Rough figures, taken from calculations and perturbed at random

Q: What does approximate HSE06 give for N at an O site paired with a missing O atom in polar orthorhombic HfO2 (remark: a level of N_O–v_O may be missing)?
A: The binding energy (positive if they attract) (N_O(+1) + v_O(+2) → N_O–v_O(+3)) is 0.68 eV.